Estimates for ideal, clean interfaces

Crystal  Functional  Remark  Separation work [J/m²]
Pm-3m ScPd3 (110)/Fd-3m Y2Ti2O7 (110)  estimated r2SCAN+rVV10  this method failed a lab check: work of separation  1.4